LiCu2Bi8As (space group P3m1), (11-20) surface by ML-r²SCAN => surface energy 0.36 J/m²
melt-quenched amorphous Hf0.36Sr0.35Sc0.29O1.505 by ML-r2SCAN+rVV10 (remark: a learned potential made the glass) => Young's modulus E 97 GPa
TaNi2Ga on GaN(10-10) by ML-r²SCAN => interfacial energy σ 1.41 J/m²
Sc2S3 (space group Fddd), Bi on S's site by an ML model of the study of a defect (r2SCAN, against HSE06's band edges, with one trapped carrier's self-interaction removed) (remark: further charges may be stable) => defect formation energy (DFE) with EF at the center of the band gap, under defect-favoring growth conditions 1.52 eV
ZrZn2 on β-Ga2O3(001) by ML-r2SCAN with HSE06 band edges (remark: this method failed a lab check) => n-SBH -0.01 eV
ZnSe (space group P63mc), I on Se's site by ML-HSE (remark: further charges may be stable) => E(+/0) - E_VBM 2.49 eV
orthorhombic Ni7Pt5 (space group Pmmm, No. 47) by ML-r²SCAN => ωp 5.69 eV
triclinic Pt5H7N5O6 (space group P-1, No. 2) by ML-HSE => estimated E_gap 2.19 eV